Neural-network predictions for possibly hypothetical materials (not simulated directly)

Compound; Space group; System; Functional; Remark; Result
amorphous Y48Si44Al8 oxynitride with 22% N; -; -; ML-HSE06; a learned potential made the glass; predicted bandgap with tail states 4.52 eV
CeBr3Cl; No. 152; -; ML-r2SCAN+rVV10; without LO-TO splitting; highest Γ-point phonon frequency 242 cm-1
BaLu2S4; Cmcm; (101) surface; ML-r2SCAN+rVV10; -; γ_surf 0.83 J/m2
AlInO3/GaAs interface; -; -; ML-r2SCAN with hybrid band edges; "a learned potential made the glass; this method failed a lab check"; ΔEc (AlInO3 minus GaAs) -0.23 eV